# Predictions of a model fitted to DFT for known or invented materials

Sr4La5Zn2 in No. 2
functional: ML-r²SCAN
mean interband ε2 from 800 to 2500 nm: 41

CoNiAl in C2/m
functional: ML-r²SCAN
resistivity times mean free path along best axis: 10 ×10⁻¹⁶ Ω m²